# Learned estimates of DFT results for possibly hypothetical materials

monoclinic CuZnAlSe3 (P2_1, no. 4) by an ML model of an optimally tuned hybrid -> estimated bandgap 2.4 eV